Surrogate-model predictions

{"formula": "In2Ge2O7(110)/NiO(100) interface", "xc": "estimated r2SCAN+rVV10", "work of separation W_sep [J m-2]": 0.99}
{"formula": "CuAl2(211)/V3B4(001) interface", "xc": "estimated r2SCAN+rVV10", "work of separation W_sep [J m-2]": 4.08}